| compound | symmetry | theory | effective mass of electrons [mₑ] |
|---|---|---|---|
| Pa₃FeCo₂O₁₂ | No. 2 | ML-r2SCAN+U | 10.8 |
| KAlOS | Cmce | ML-r2SCAN | 0.39 |
| Rb₂MnCoS₄ | No. 1 | ML-r2SCAN+rVV10 | 3.7 |
| Li₃Ca₃Sb₂P | No. 189 | ML-r2SCAN+rVV10 | 0.45 |
| AgSbSO₂F₆ | No. 14 | ML-r2SCAN | 14.8 |
| LiGeSbSe₃ | No. 4 | ML-r2SCAN+rVV10 | 0.32 |
| Mn(VO)₂(HSeO₃)₂(SeO₃)₂ | No. 14 | ML-r2SCAN+U | 11.3 |
| Ba₃SrI₈ | No. 139 | ML-r2SCAN+rVV10 | 0.66 |
| AlZn₂Hg₂Te₃Se₂ | No. 5 | ML-r2SCAN+rVV10 | 0.123 |
| Ge3(PO4)Cl3 | P1 | ML-r2SCAN | 1.84 |
| BaTbBi₂BrCl₂O₄ | No. 3 | ML-r2SCAN+rVV10 | 0.50 |
| RbKHfO3 | Cmcm | ML-r2SCAN | 0.48 |
| C₉H₅AsS₂ | No. 14 | ML-r2SCAN+rVV10 | 3.7 |
| CsNa₃SnO₄ | No. 88 | ML-r2SCAN | 0.41 |
| Ba₃ScInSe₆ | No. 167 | ML-r2SCAN+rVV10 | 0.67 |
| Cs₄Ge(P₂S₆)₂ | No. 15 | ML-r2SCAN+rVV10 | 2.44 |
| Sr₃Cd₃Te₃PbSe₄ | No. 2 | ML-r2SCAN, without spin-orbit coupling, over all directions | 0.35 |
| Mg₂MnO₃ | No. 164 | ML-r2SCAN+U | 0.36 |
| C₆H₁₅F₄NS | No. 2 | ML-r2SCAN+rVV10 | 7.7 |
| Cd₄ZnS₅ | No. 160 | ML-HSE06 with spin-orbit coupling where it matters, over all directions | 0.191 |
| KSr₆AtS₂O₂₀ | No. 12 | ML-r2SCAN | 2.16 |
| NaLi₃Co₂Ge₂O₈ | No. 23 | ML-r2SCAN+U | 0.51 |
| Ge2WF8 | P-1 | ML-r2SCAN+U | 18.0 |
| C4H12ClP | P63mc | ML-r2SCAN+rVV10 | 0.91 |
| CaAl₄Te₇ | No. 7 | ML-r2SCAN+rVV10 | 0.60 |
| Sr₁₀Nd₃BO₂₀ | No. 9 | ML-r2SCAN | 2.74 |
| RaSrBi₂Br₂O₄ | No. 2 | ML-r2SCAN+rVV10 | 0.92 |
| CaTaAsO₆ | No. 163 | ML-r2SCAN | 0.85 |
| Cs3KBr4 | P2/c | ML-r2SCAN+rVV10 | 0.38 |
| Eu2Zn2O5 | Pnma | ML-r2SCAN | 10.8 |
| C₁₂H₃₄B₁₂N₄ | No. 2 | ML-r2SCAN+rVV10 | 7.9 |
| Na₃Sb₂CeS₆ | No. 8 | ML-r2SCAN+rVV10 | 0.76 |